Output of a DFT surrogate for materials that may not exist.

According to ML-r²SCAN on a learned potential's paths, boron vacancy migration in NbB in No. 63 (path: the easiest) has a migration energy ΔEm of 1.6 eV. According to ML-HSE06 on a learned potential's paths, migration of the sulfur interstitial in ordered ZnTe0.75S0.25 in No. 215 (path: the easiest) has a migration energy ΔEm of 0.7 eV. According to ML-r²SCAN on a learned potential's paths, migration of the strontium interstitial in GaInSrO4 in No. 160 (ion charge: 2, path: the easiest) has a migration energy ΔEm of 0.6 eV. According to ML-r²SCAN on a learned potential's paths, carbon vacancy migration in Ta3ScC4 in No. 139 (path: the easiest) has a migration energy ΔEm of 3.8 eV. According to ML-r²SCAN on a learned potential's paths, migration of the gold interstitial in Au3Ni in No. 221 (path: the easiest) has a migration energy ΔEm of 0.2 eV. At the ML-r²SCAN on a learned potential's paths level, oxygen vacancy migration in Bi4PaMg2Ba3O15 in No. 164 (path: the easiest) shows a migration energy ΔEm of 0.8 eV. According to ML-HSE06 on a learned potential's paths, nitrogen vacancy migration in KCN4HO5 in No. 9 (ion charge: 3, path: the easiest) has a migration energy ΔEm of 0.9 eV. At the ML-r²SCAN on a learned potential's paths level, strontium vacancy migration in Sr5Ge8O21 in No. 15 (ion charge: 2, path: the easiest) shows a migration energy ΔEm of 1.7 eV. According to ML-r²SCAN+U on a learned potential's paths, magnesium vacancy migration in MgNi2FeP3O12 in No. 74 (ion charge: 2, path: the easiest) has a migration energy ΔEm of 1.1 eV. At the ML-r²SCAN+U on a learned potential's paths level, migration of the germanium interstitial in Ge2W6O13 in No. 12 (ion charge: 2, path: the easiest) shows a migration energy ΔEm of 0.9 eV. According to ML-r²SCAN+rVV10 on a learned potential's paths, silver vacancy migration in SrAgSI in No. 51 (ion charge: 1, path: the easiest) has a migration energy ΔEm of 0.3 eV. At the ML-HSE06 on a learned potential's paths level, oxygen vacancy migration in TaBa2O3N in No. 71 (ion charge: -2, path: the easiest) shows a migration energy ΔEm of 0.9 eV. According to ML-r²SCAN on a learned potential's paths, Ti migration by the vacancy mechanism in Ti3Si in Pm-3n (path: the easiest) has a migration energy ΔEm of 0.4 eV. At the ML-r²SCAN on a learned potential's paths level, migration of the nitrogen interstitial in Be2GeON2 in No. 149 (ion charge: 2, path: the easiest) shows a migration energy ΔEm of 1.3 eV. According to ML-r²SCAN on a learned potential's paths, migration of the gadolinium interstitial in V3GdO9 in No. 11 (ion charge: 2, path: the easiest) has a migration energy ΔEm of 1.9 eV. According to ML-r²SCAN+U on a learned potential's paths, migration of the aluminum interstitial in CrAlNiO4 in No. 76 (ion charge: 3, path: the easiest) has a migration energy ΔEm of 0.9 eV. According to ML-HSE06 on a learned potential's paths, barium vacancy migration in Sc2Ba3O6 in No. 139 (ion charge: 2, path: the easiest) has a migration energy ΔEm of 1.4 eV. At the ML-r²SCAN+rVV10 on a learned potential's paths level, lithium vacancy migration in ordered LiSe0.25S0.75 in No. 2 (ion charge: 2, path: the easiest) shows a migration energy ΔEm of 0.4 eV. At the ML-HSE06 on a learned potential's paths level, H migration by the vacancy mechanism in C5H3NO5 in C2/c (charge: 3, path: the easiest) shows a migration energy ΔEm of 0.8 eV. According to ML-r²SCAN on a learned potential's paths, zinc vacancy migration in WZnS4 in No. 2 (ion charge: 2, path: the easiest) has a migration energy ΔEm of 1.0 eV. According to ML-r²SCAN on a learned potential's paths, P migration by the vacancy mechanism in LiBaPO4 in P63 (charge: 3, path: the easiest) has a migration energy ΔEm of 2.0 eV. At the ML-r²SCAN on a learned potential's paths level, barium vacancy migration in Ga2ZnBa in No. 63 (path: the easiest) shows a migration energy ΔEm of 1.1 eV. According to ML-r²SCAN+rVV10 on a learned potential's paths, migration of the antimony interstitial in Ga5SbTe2 in No. 215 (ion charge: 2, path: the easiest) has a migration energy ΔEm of 0.6 eV. At the ML-HSE06 on a learned potential's paths level, strontium vacancy migration in W2Sr3O9 in No. 15 (ion charge: 2, path: the easiest) shows a migration energy ΔEm of 0.9 eV.